# Estimates from a network trained on simulations for materials that may not exist

At the ML-r2SCAN+rVV10 level, Pnma PtGe(001) on Pm-3m NbO(100) (remark: this method failed a lab check) shows an interfacial work of separation of 3.15 J/m^2. At the ML-r2SCAN+rVV10 level, P-4m2 AlInP2 (112) [zincblende (110)] covered by Fd-3m YPt2 (110), lattice match 3 (remark: this method failed a lab check) shows an interfacial work of separation of 2.20 J/m^2. According to ML-r2SCAN+rVV10, P-3m1 BaMg2As2 (0001) covered by P-3m1 Sm2O2Se (01-11) (remark: this method failed a lab check) has an interfacial work of separation of 0.92 J/m^2. At the ML-r2SCAN+rVV10 level, Fm-3m SrTe(100) on P-3m1 BaMg2Bi2(0001) (remark: this method failed a lab check) shows an interfacial work of separation of 0.68 J/m^2. At the ML-r2SCAN+rVV10 level, P6/mmm yttrium disilicide (10-10) covered by Fm-3m potassium bromide (100), lattice match 4 (remark: this method failed a lab check) shows an interfacial work of separation of 0.32 J/m^2. At the ML-r2SCAN+rVV10 level, Pm-3m strontium zirconate (110) covered by Fm-3m rubidium sulfide (110), lattice match 4 (remark: this method failed a lab check) shows an interfacial work of separation of 0.83 J/m^2. At the ML-r2SCAN+rVV10 level, I41/amd ScPO4(110) on R-3m B6P(0001) (remark: this method failed a lab check) shows an interfacial work of separation of 1.55 J/m^2. According to ML-r2SCAN+rVV10, F-43m indium phosphide (100) covered by P6_3/mmc molybdenum ditelluride (0001) (remark: this method failed a lab check) has an interfacial work of separation of 0.37 J/m^2. At the ML-r2SCAN+rVV10 level, P6/mmm LaZn5 (10-10) covered by P3_121 tellurium (10-10) (remark: this method failed a lab check) shows an interfacial work of separation of 1.92 J/m^2. According to ML-r2SCAN+rVV10, Fm-3m barium selenide (100) covered by Pm-3m ruthenium aluminide (100) (remark: this method failed a lab check) has an interfacial work of separation of 1.72 J/m^2. According to ML-r2SCAN+rVV10, Fm-3m magnesium oxide (100) covered by P4_2/mnm tin dioxide (101) (remark: this method failed a lab check) has an interfacial work of separation of 1.77 J/m^2. At the ML-r2SCAN+rVV10 level, P6/mmm YSi2(10-10) on R-3m GeSb2Te4(0001) (remark: this method failed a lab check) shows an interfacial work of separation of 0.44 J/m^2. According to ML-r2SCAN+rVV10, C2/c lanthanum niobate (110) covered by R3m germanium telluride (11-20) (remark: this method failed a lab check) has an interfacial work of separation of 0.47 J/m^2. At the ML-r2SCAN+rVV10 level, P4_12_12 silica (100) covered by Fd-3m zinc gallate (110) (remark: this method failed a lab check) shows an interfacial work of separation of 2.95 J/m^2. According to ML-r2SCAN+rVV10, Cc Cu2SiSe3 (010) covered by F-43m titanium nickel tin (110) (remark: this method failed a lab check) has an interfacial work of separation of 2.03 J/m^2. At the ML-r2SCAN+rVV10 level, Fm-3m strontium oxide (100) covered by Pm-3m AuZn (111) (remark: this method failed a lab check) shows an interfacial work of separation of 1.23 J/m^2.